Rough figures, taken from calculations and perturbed at random

| compound | system | functional | remark | result |
|---|---|---|---|---|
| m-HfO2 | nearest-neighbor pair of In substituting for Hf and Ba in place of one Hf atom | approximate HSE06 | the host may rearrange around Ba_Hf–In_Hf(-1) | transition level above valence band (-1/-3) 1.97 eV |
| 4H-SiC | carbon-on-silicon antisite next to a substitutional vanadium impurity at the silicon site | approximate HSE | - | (0/-1) acceptor level above the valence band 2.26 eV |